Estimated by a model fitted to DFT

Task: estimate the estimated r2SCAN+rVV10 result for P213 PtAl(100) on Fm-3m Cu(100).
Answer: interfacial work of separation 3.2 J/m2

Task: estimate the estimated r2SCAN+rVV10 result for P21/m ZrTe3(10-1) on I4/mmm Gd2BiO2(001).
Answer: interfacial work of separation 2.4 J/m2

Q: What does estimated r2SCAN+rVV10 give for a film of Cu₂SnTe₃ (101) (Imm2) on C (111) (Fd3̄m) (remark: this method failed a lab check: work of separation)?
A: The interfacial work of separation is 2.3 J/m2.

Task: estimate the estimated r2SCAN+rVV10 result for a film of CaMg₂N₂ (101̄1) (P3̄m1) on K₂PtS₂ (001) (Immm).
Answer: interfacial work of separation 0.6 J/m2

Q: What does estimated r2SCAN+rVV10 give for F-43m LiZnN(100) on Fm-3m BaTe(100)?
A: The interfacial work of separation is 0.7 J/m2.

Q: What does estimated r2SCAN+rVV10 give for F-43m ZnSe(111)B on I41/a SrZnF4(112)?
A: The interfacial work of separation is 0.7 J/m2.

Task: estimate the estimated r2SCAN+rVV10 result for F-43m GaSb(110) on P21/c SrNb2O6(010).
Answer: interfacial work of separation 0.5 J/m2

Task: estimate the estimated r2SCAN+rVV10 result for a film of FePt (100) (P4/mmm) on Li₂Se (111) (Fm3̄m) (remark: this method failed a lab check: work of separation).
Answer: interfacial work of separation 1.5 J/m2

Task: estimate the estimated r2SCAN+rVV10 result for a film of Ca (111) on PbF₂ (111) (fluorite structure) (remark: this method failed a lab check: a work of adhesion's change between two substrates).
Answer: interfacial work of separation 1.1 J/m2

Task: estimate the estimated r2SCAN+rVV10 result for Ir(111) on Nb-ended NbB2(0001) (aluminium diboride structure) (remark: this method has passed no lab check, and failed one on pairs that react).
Answer: interfacial work of separation 6.3 J/m2

Task: estimate the estimated r2SCAN+rVV10 result for Pm-3m TlCl(100) on P63mc MgTe(11-20).
Answer: interfacial work of separation 0.4 J/m2

Q: What does estimated r2SCAN+rVV10 give for a film of ThSe (100) (Fm3̄m) on KSmS₂ (101̄4) (R3̄m) (remark: this method failed a lab check: work of separation)?
A: The interfacial work of separation is 1.1 J/m2.

Task: estimate the estimated r2SCAN+rVV10 result for a film of SmRh (110) (Pm3̄m) on MgNb₂O₆ (010) (Pbcn) (remark: this method failed a lab check: work of separation).
Answer: interfacial work of separation 2 J/m2

Task: estimate the estimated r2SCAN+rVV10 result for Fm-3m TiN(100) on I4/m Nb4N5(100).
Answer: interfacial work of separation 1.7 J/m2

Task: estimate the estimated r2SCAN+rVV10 result for a film of BaSnO₃ (110) (Pm3̄m) on GaAs (100) (F4̄3m).
Answer: interfacial work of separation 1 J/m2

Task: estimate the estimated r2SCAN+rVV10 result for a film of YNiSb (100) (F4̄3m) on MgRh₂O₄ (100) (Fd3̄m).
Answer: interfacial work of separation 4 J/m2